# Approximate values from a learned model for known or invented materials

Calculations on amorphous P65Mo35 oxide with ML-r²SCAN with HSE06's shift (remark: a learned potential made the glass; this method failed a lab check) yield an estimated Tauc gap of 3.9 eV.